Q: What does ML-r²SCAN with HSE06 band edges give for interstitial F in BaClF (P4/nmm) (in the growth that favours it most) (remark: further charges may be stable)?
A: The formation energy (EF = Eg/2) is 0.89 eV.

Q: What does an ML model of the study of a defect (r²SCAN+rVV10, against HSE06's band edges) give for fluorine at an interstitial site in Ag2CdGeSeTe3 (Cm) (remark: further charges may be stable)?
A: The ΔEf of the defect at midgap under optimal growth conditions for its formation is 0.87 eV.

Task: estimate the ML-r²SCAN with HSE06 band edges result for phosphorus-site silicon in IrPTe (Pbca) (at the defect's most favorable μ limit) (remark: further charges may be stable).
Answer: formation energy (EF = Eg/2) 0.45 eV

Task: estimate the ML-r²SCAN with HSE06 band edges result for interstitial zirconium in BaO8P2Zr (P-1) (at the defect's most favorable μ limit) (remark: further charges may be stable).
Answer: formation energy (EF = Eg/2) 3.19 eV

Task: estimate the ML-r²SCAN+rVV10 with HSE06 band edges result for Sb on Sn's site in Ba2SnTe3 (C2/c) (in the growth that favours it most) (remark: further charges may be stable).
Answer: formation energy (EF = Eg/2) 0.55 eV

Task: estimate the ML-r²SCAN+rVV10 with HSE06 band edges result for a vacancy on the selenium sublattice in Cd2HgSe3 (Cc) (at the defect's most favorable μ limit) (remark: further charges may be stable).
Answer: formation energy (EF = Eg/2) 1.23 eV

Task: estimate the ML-r²SCAN with HSE06 band edges result for sulfur-site fluorine in BaCu2S4Sn (P3121) (at the defect's most favorable μ limit) (remark: further charges may be stable).
Answer: formation energy (EF = Eg/2) 1.52 eV

Q: What does ML-r²SCAN+rVV10 with HSE06 band edges give for sulfur-site phosphorus in MoS4W (Amm2) (at the defect's most favorable μ limit) (remark: further charges may be stable)?
A: The formation energy (EF = Eg/2) is 0.55 eV.

Task: estimate the ML-r²SCAN with HSE06 band edges result for lithium at an interstitial site in C3H5N5O3Zn (Cc) (at the defect's most favorable μ limit) (remark: further charges may be stable).
Answer: formation energy (EF = Eg/2) 1.30 eV

Q: What does an ML model of the study of a defect (r²SCAN, against HSE06's band edges) give for hydrogen at an interstitial site in AlInO3 (C2/m) (remark: further charges may be stable)?
A: The ΔEf of the defect at midgap under optimal growth conditions for its formation is 0.09 eV.

Q: What does ML-r²SCAN+rVV10 with HSE06 band edges give for Pa vacancy in Pa2SnS6 (C2/c) (in the growth that favours it most) (remark: further charges may be stable)?
A: The formation energy (EF = Eg/2) is 1.95 eV.

Task: estimate the ML-r²SCAN with HSE06 band edges result for In vacancy in ZnInAsTe (R3m) (in the growth that favours it most) (remark: further charges may be stable).
Answer: formation energy (EF = Eg/2) 2.39 eV

Q: What does ML-r²SCAN+rVV10 with HSE06 band edges give for Ca on Cs's site in CsAgHgTe2 (C2/m) (in the growth that favours it most) (remark: further charges may be stable)?
A: The formation energy (EF = Eg/2) is 1.19 eV.

Task: estimate the ML-r²SCAN with HSE06 band edges result for a vanadium antisite on the beryllium site in Be3O8V2 (R3) (at the defect's most favorable μ limit) (remark: further charges may be stable).
Answer: formation energy (EF = Eg/2) 0.10 eV

Task: estimate the ML-r²SCAN with HSE06 band edges result for indium-site cerium in AlCu2InS4 (I-4) (at the defect's most favorable μ limit) (remark: further charges may be stable).
Answer: formation energy (EF = Eg/2) 1.41 eV

Q: What does ML-r²SCAN with HSE06 band edges give for selenium-site fluorine in RbSeTeY (R3m) (at the defect's most favorable μ limit) (remark: further charges may be stable)?
A: The formation energy (EF = Eg/2) is 0.42 eV.

Q: What does an ML model of the study of a defect (r²SCAN, against HSE06's band edges) give for gold at an interstitial site in LaO4Sb (P21/c) (remark: further charges may be stable)?
A: The ΔEf of the defect at midgap under optimal growth conditions for its formation is 2.78 eV.

Task: estimate the ML-r²SCAN with HSE06 band edges result for oxygen-site chlorine in C2CaMgO6 (R-3) (at the defect's most favorable μ limit) (remark: further charges may be stable).
Answer: formation energy (EF = Eg/2) 3.31 eV

Task: estimate the ML model of the study of a defect (r²SCAN, against HSE06's band edges, with one trapped carrier's self-interaction removed) result for sulfur-site bismuth in Er2S4Zn (Pnma) (remark: further charges may be stable).
Answer: ΔEf of the defect at midgap under optimal growth conditions for its formation 2.06 eV

Task: estimate the ML-r²SCAN with HSE06 band edges result for potassium-site ytterbium in Ba2GaKO4 (C2/c) (at the defect's most favorable μ limit) (remark: further charges may be stable).
Answer: formation energy (EF = Eg/2) -0.06 eV

Q: What does ML-r²SCAN with HSE06 band edges give for oxygen-site fluorine in As2Cd2O8Sr (P21/c) (at the defect's most favorable μ limit) (remark: further charges may be stable)?
A: The formation energy (EF = Eg/2) is 0.40 eV.

Q: What does ML-r²SCAN with HSE06 band edges give for boron-site beryllium in BGaO3 (R-3c) (at the defect's most favorable μ limit) (remark: further charges may be stable)?
A: The formation energy (EF = Eg/2) is 0.90 eV.

Task: estimate the ML-r²SCAN+rVV10 with HSE06 band edges result for selenium-site fluorine in BaSe2 (C2/c) (at the defect's most favorable μ limit) (remark: further charges may be stable).
Answer: formation energy (EF = Eg/2) 1.13 eV

Q: What does ML-r²SCAN+rVV10 with HSE06 band edges give for a vacancy on the tungsten sublattice in HfS4W (P-6m2) (at the defect's most favorable μ limit) (remark: further charges may be stable)?
A: The formation energy (EF = Eg/2) is 3.66 eV.